Estimates, from a fitted model

# ML-estimated band gap [eV]
EuCu2GeS3.85Se0.15 is 2.22
KV0.2Nb0.8Cu2Te4 is 1.05
Gd2NiS4 is 1.38
Cs2AgSbCl0.8I5.2 is 1.98
K3AsSe4 is 2.10
ErHfAgS4 is 1.87
BrN2Ta is 1.79
I-42d CdSnN2 is 0.75
Sc2Se3 is 1.52
Sm3In(SO)3 is 2.44
Ga0.77In0.23P is 2.23
NiAg3BiS4 is 1.02
Nb2Ag0.18Tl2.82CuSe12 is 0.84
CsEuZnO3 is 3.08
Mg4SiN4 is 3.93
PtS0.75Se0.25 is 0.95
LiMgP0.92V0.08O4 is 4.58
RbSc3O5 is 5.21
CsSb3Se1.4Mo0.6O12 is 3.39
Cs3As1.6P0.4Cl9 is 2.88
Rb2Li2P2O7 is 7.07
FeCl0.5I1.5 is 4.35
KAlGe0.75Si0.25 is 0.57
Al0.45Cd0.4Sb0.6S0.55 is 1.30